| formula | theory | electron barrier [eV] |
|---|---|---|
| CoAl(110)/CaF2(110) stack | ML-r²SCAN+rVV10 with HSE06 band edges | 3.82 |
| CuZn(110) on YAlO3(010) (orthorhombic perovskite structure) | ML-r²SCAN+rVV10 with HSE06 band edges | 3.85 |
| Au(001)/BaSO4(001) stack | ML-r²SCAN+rVV10 with HSE06 band edges | 4.77 |
| TiN(001)/CaWO4(001) stack | ML-r²SCAN+rVV10 with HSE06 band edges | 0.58 |
| Ni(111) on Li3PO4(110) (lithiophosphate structure) | ML-r²SCAN+rVV10 with HSE06 band edges | 4.69 |
| AgMg(110)/LiYF4(112) stack | ML-r²SCAN+rVV10 with HSE06 band edges | 3.00 |
| Al3Sc(111)/YF3(010) stack | ML-r²SCAN+rVV10 with HSE06 band edges | 3.18 |
| Ga(010)/YAlO3(100) stack | ML-r²SCAN+rVV10 with HSE06 band edges | 3.08 |
| Ni(111)/Ta2O5(110) stack | ML-r²SCAN+rVV10 with HSE06 band edges | 1.87 |
| Sr(111)/BaO-terminated BaTiO3(001) stack | ML-r²SCAN+rVV10 with HSE06 band edges | 0.09 |
| Pt3Sn(111)/polar orthorhombic hafnia-structured ZrO2(100) stack | ML-r²SCAN+rVV10 with HSE06 band edges | 1.85 |
| Ag(111)/AlN(10−10) stack | ML-r²SCAN+rVV10 with HSE06 band edges | 3.18 |
| Co(0001)/Zr-terminated SrZrO3(010) stack | ML-r²SCAN+rVV10 with HSE06 band edges | 2.08 |
| Cr(110)/Al2SiO5(101) stack | ML-r²SCAN+rVV10 with HSE06 band edges | 2.60 |
| CoAl(110)/GaN(11−20) stack | ML-r²SCAN+rVV10 with HSE06 band edges | 1.21 |
| Fe(110) on Sc2Si2O7(110) (thortveitite structure) | ML-r²SCAN+rVV10 with HSE06 band edges | 1.82 |
| Al3Sc(111)/Sr-terminated SrHfO3(101) stack | ML-r²SCAN+rVV10 with HSE06 band edges | 1.65 |
| Rh(001)/MgAl2O4(001) stack | ML-r²SCAN+rVV10 with HSE06 band edges | 3.58 |
| Pt3Sn(111)/Y2Si2O7(110) stack | ML-r²SCAN+rVV10 with HSE06 band edges | 3.16 |
| Os(0001)/ZrSiO4(101) stack | ML-r²SCAN+rVV10 with HSE06 band edges | 3.28 |
| Cu3Au(111)/LaGaO3(100) stack | ML-r²SCAN+rVV10 with HSE06 band edges | 2.19 |
| W(110)/SrO(001) stack | ML-r²SCAN+rVV10 with HSE06 band edges | 1.49 |
| Pd(001) on HfGeO4(001) (scheelite structure) | ML-r²SCAN+rVV10 with HSE06 band edges | 2.32 |
| Ta(110)/α-silicon nitride-structured Si3N4(0001) stack | ML-r²SCAN+rVV10 with HSE06 band edges | 3.62 |
| V(110)/HfSiO4(100) stack | ML-r²SCAN+rVV10 with HSE06 band edges | 2.39 |
| Cd(0001) on Ca-ended CaZrO3(010) (orthorhombic perovskite structure) | ML-r²SCAN+rVV10 with HSE06 band edges | 2.12 |
| Hf(0001)/LiNbO3(11−20) stack | ML-r²SCAN+rVV10 with HSE06 band edges | 0.67 |
| Ru(0001)/SnO2(110) stack | ML-r²SCAN+rVV10 with HSE06 band edges | 0.03 |
| Na(110)/Ca-terminated CaSnO3(010) stack | ML-r²SCAN+rVV10 with HSE06 band edges | 0.20 |
| Re(0001)/polar orthorhombic hafnia-structured HfO2(210) stack | ML-r²SCAN+rVV10 with HSE06 band edges | 2.53 |
| Fe(110)/Si2N2O(110) stack | ML-r²SCAN+rVV10 with HSE06 band edges | 3.89 |
| Ru(0001)/BeAl2O4(100) stack | ML-r²SCAN+rVV10 with HSE06 band edges | 5.27 |